Estimated by a model fitted to DFT

compound	symmetry	case	functional	pair binding energy ((Si_Hf-Li_i)′ formed from Si_Hf′′ + Li_i•, energy released on pairing) [eV]
monoclinic hafnia	P21/c, no. 14	Si–Li complex (Si_Hf–Li_i)	ML-HSE06	1.45